Surrogate-model predictions

compound	theory	remark	result
hexagonal CaP(10-10)/cubic Si(110) stack	surrogate r2SCAN+rVV10	-	work of separation per unit area 2.04 J m-2
orthorhombic SrNbO₃(100)/orthorhombic BaMgF₄(010) stack	surrogate r2SCAN+rVV10	this method failed a lab check: work of separation	work of separation per unit area 0.86 J m-2
tetragonal Cr₅B₃(001)/fluorite-type HgF₂(110) stack	surrogate r2SCAN+rVV10	this method failed a lab check: work of separation	work of separation per unit area 4.37 J m-2
Pm-3m Fe4N(111) on P63/mmc Zr(0001)	surrogate r2SCAN+rVV10	-	work of separation per unit area 4.48 J m-2
rhombohedral RbIO₃(11-20)/rhombohedral BiAlO₃(11-20) stack	surrogate r2SCAN+rVV10	-	work of separation per unit area 0.9 J m-2
Ag(001) on B-ended YB2(0001) (aluminium diboride structure)	surrogate r2SCAN+rVV10	this method has passed no lab check, and failed one on pairs that react	interface separation energy 3.07 J m-2
tetragonal TiAl(001)/orthorhombic Sr₃As₄(110) stack	surrogate r2SCAN+rVV10	this method failed a lab check: work of separation	work of separation per unit area 2.58 J m-2
marcasite-type CuSe₂(010)/trigonal SiO₂(10-10) stack	surrogate r2SCAN+rVV10	this method failed a lab check: work of separation	work of separation per unit area 1.27 J m-2
rhombohedral Bi(0001)/γ-AgI(111)A stack	surrogate r2SCAN+rVV10	this method failed a lab check: work of separation	work of separation per unit area 0.4 J m-2
ZrSi2-type HfGe₂(010)/rock-salt ThP(100) stack	surrogate r2SCAN+rVV10	-	work of separation per unit area 1.74 J m-2
cubic FeNi₃(110)/monoclinic Pd₅B₂(100) stack	surrogate r2SCAN+rVV10	-	work of separation per unit area 3.55 J m-2
hexagonal V₂AlC(0001)/cubic NdSe(100) stack	surrogate r2SCAN+rVV10	-	work of separation per unit area 2.38 J m-2
Pbcn V2C(110) on I-43d Th3P4(110)	surrogate r2SCAN+rVV10	this method failed a lab check: work of separation	work of separation per unit area 3.35 J m-2
orthorhombic Y₃Ge₄(001)/hexagonal SrAg₅(11-21) stack	surrogate r2SCAN+rVV10	-	work of separation per unit area 1.71 J m-2
tetragonal TaTe₄(110)/cubic SrTiO₃(110) stack	surrogate r2SCAN+rVV10	this method failed a lab check: work of separation	work of separation per unit area 0.32 J m-2
Pb(001) on top of GeO₂(0001) (quartz type)	surrogate r2SCAN+rVV10	this method failed a lab check: a work of adhesion's change between two substrates	interface separation energy 0.38 J m-2
B2 TbMg(110)/monoclinic Pt₃Si(110) stack	surrogate r2SCAN+rVV10	-	work of separation per unit area 3.75 J m-2
orthorhombic PtSi(101)/orthorhombic Ca₃VN₃(001) stack	surrogate r2SCAN+rVV10	this method failed a lab check: work of separation	work of separation per unit area 2.22 J m-2
tetragonal Nb₃Si₂(100)/Ruddlesden-Popper Ba₂ZrS₄(001) stack	surrogate r2SCAN+rVV10	this method failed a lab check: work of separation	work of separation per unit area 1.78 J m-2
monoclinic Ta₂Te₃(20-1)/fcc Ni(100) stack	surrogate r2SCAN+rVV10	-	work of separation per unit area 1.5 J m-2
cubic LaPd₃(111)/hexagonal Ti₅Si₃(10-10) stack	surrogate r2SCAN+rVV10	-	work of separation per unit area 3.14 J m-2
tetragonal CoSn₂(101)/fcc Al(100) stack	surrogate r2SCAN+rVV10	-	work of separation per unit area 1.55 J m-2
hexagonal Ti(10-10)/tetragonal HfH₂(101) stack	surrogate r2SCAN+rVV10	-	work of separation per unit area 3.4 J m-2
cubic GeTe(110)/cubic SrS(100) stack	surrogate r2SCAN+rVV10	-	work of separation per unit area 0.39 J m-2
hexagonal Nb₂GaC(0001)/SiC(110) (F-43m) stack	surrogate r2SCAN+rVV10	this method failed a lab check: work of separation	work of separation per unit area 4.32 J m-2
tetragonal Sr₂ZnN₂(001)/tetragonal BaWO₄(001) stack	surrogate r2SCAN+rVV10	-	work of separation per unit area 0.79 J m-2
L12 ScRh₃(111)/hexagonal MoTe₂(0001) stack	surrogate r2SCAN+rVV10	this method failed a lab check: work of separation	work of separation per unit area 1.59 J m-2
CsCl-type NdCd(100)/CsCl-type YbIn(111) stack	surrogate r2SCAN+rVV10	-	work of separation per unit area 2.17 J m-2
tetragonal MnGa(001)/hexagonal Nb₄AlC₃(0001) stack	surrogate r2SCAN+rVV10	-	work of separation per unit area 4.33 J m-2
P63/mmc Ru(0001) on F-43m InP(110)	surrogate r2SCAN+rVV10	this method failed a lab check: work of separation	work of separation per unit area 2.9 J m-2
cubic Ti₂C(110)/tetragonal V₈N(100) stack	surrogate r2SCAN+rVV10	-	work of separation per unit area 5.76 J m-2
tetragonal Nb₅Si₃(100)/rhombohedral MgCN₂(01-12) stack	surrogate r2SCAN+rVV10	this method failed a lab check: work of separation	work of separation per unit area 1.18 J m-2